Approximate values from a learned model.

ML-r2SCAN+rVV10 run on Ag₂PoBr₄ (P1̄) finished: formation energy = -0.40 eV/atom
ML-HSE06, on the structure from r2SCAN+U run on TiPO₃ (R3c) finished: electronic permittivity = 3.97
ML-hybrid DFT (HSE06) run on TiOI₂ (Cmc2₁) finished: electronic permittivity = 5.95
ML-r2SCAN+rVV10 run on amorphous 88.3SiO₂·8.9Al₂O₃·2.8In₂O₃ (remark: a learned potential made the glass) finished: Young's modulus = 70 GPa
ML-r2SCAN+rVV10 run on Ti₂AlN(0001) [P6₃/mmc] with a MoO₂(001) [P4₂/mnm] overlayer (remark: this method failed a lab check) finished: work of separation = 4.62 J/m²
ML-r2SCAN+rVV10 run on Tc₇MoO₁₆ (Cm) finished: bulk modulus = 230 GPa
ML-DFT (r2SCAN) run on Eu₃Si₂Se₆(SeH)₂·2H₂O (Cc) finished: electronic permittivity = 5.17
ML-DFT (r2SCAN) run on TmBi₂O₄F (P4/mmm), at T = 300 K finished: isotopically pure lattice thermal conductivity = 5.9 W/(m K)
ML-hybrid DFT (HSE06) run on Cr₂Pt₉Sb (P4/mmm) finished: estimated band gap = 0.00 eV
ML-r2SCAN+rVV10 run on amorphous Ti₁₉Si₄₁Sb₄₀ (remark: a learned potential made the glass) finished: formation energy = 0.07 eV/atom
ML-HSE06 + spin-orbit coupling run on InₓGa₁₋ₓP (x = 0.3125)/Al₀.₄₃₇₅Ga₀.₅₆₂₅As₀.₈₁₂₅Sb₀.₁₈₇₅ interface grown on In₀.₀₆₂₅Ga₀.₉₃₇₅As(001) (remark: this method failed a lab check) finished: electron barrier from the first layer into the second = 0.14 eV
ML-HSE06 + spin-orbit coupling run on InₓGa₁₋ₓAs (x = 0.5)/ZnₓCd₁₋ₓSe (x = 0.8125) interface grown on Zn₀.₀₆₂₅Cd₀.₉₃₇₅S(110) (remark: this method failed a lab check) finished: hole barrier from the first layer into the second = 0.90 eV
ML-DFT (r2SCAN) run on Ta₂WO₈ (Pmn2₁) finished: shear modulus = 65 GPa
ML-hybrid DFT (HSE06) run on Y₂O₂S (P3̄m1) finished: electronic permittivity = 4.46
ML-DFT (r2SCAN) run on face-centered cubic Li, dilute Pd impurity finished: heat of solution from its element = -1.43 eV
ML-DFT (r2SCAN) run on Eu₅O₄(SO₃)₂Cl₃ (C2/m) finished: estimated band gap = 0.00 eV